Estimates, from a fitted model

# ML-estimated linear thermal expansion coefficient [ppm/K]; ML-estimated highest optical phonon frequency [cm⁻¹]; ML-estimated Debye θ [K]; ML-estimated bulk modulus B [GPa]; ML-estimated enthalpy of formation [eV per atom]
MnCo0.47Gd1.53O4 = 9.9 634 400 159 -2.92
Hf2 O11 Pr2 Si2 = 6.4 986 450 142 -3.64
BiFeTeO6 (P-31c) = 6.2 701 390 137 -1.40
C1 Yb1 = 11.5 787 270 98 -0.40
Li7Pb0.6Sn1.4 = 32.3 392 300 26.5 -0.40
B2 Ge1 Zr5 = 8.4 519 400 136 -0.76
Cu3 Sn1 Zn2 = 19.5 231 310 100 -0.08
H1 S1 Sm1 = 12.1 853 370 90 -1.70